Compound  Space group  Method  Specific heat capacity at constant volume cV (T = 298 K) [J g⁻¹ K⁻¹]
Si13N2  C2/m  ML-r2SCAN  0.73
Ca2ScNO6  P2_1/c  ML-r2SCAN  0.75
Er3RhAl3Ge2  P-62m  ML-r2SCAN  0.25
SrSO4  Cmcm  ML-r2SCAN  0.54
V5AgSe5S4  P1  ML-r2SCAN  0.39
Ir4Si5  P21/m  ML-r2SCAN  0.21
cubic Laves phase YbCo2  -  ML-r2SCAN  0.24
ZnTa2F12  P-1  ML-r²SCAN+rVV10  0.46
BiScTe3  R3m  ML-r²SCAN+rVV10  0.19
Sr6MgRu2O12  C2/m  ML-r2SCAN  0.45
Sn5OSe4  I4  ML-r²SCAN+rVV10  0.26
AgFeO(SeO3)  Pca21  ML-r²SCAN+U  0.46